# A fitted model's guesses for real and hypothetical materials (not first-principles results)

Task: estimate the ML-r2SCAN result for Na2Cd(SeO3)2 (space group R-3m).
Answer: electronic contribution to the polarizability 15 Å³ per formula unit

Task: estimate the ML-HSE06 result for BaHoON (space group Pca2_1).
Answer: electronic contribution to the polarizability 11 Å³ per formula unit